Output of a DFT surrogate for possibly hypothetical materials (not calculations)

1. La2PtAgIn4 [Amm2]: ML-r²SCAN shear modulus G 33 GPa
2. LaKCs₂Cl₆ [P2₁/c, no. 14]: ML-r2SCAN+rVV10 shear modulus G 7 GPa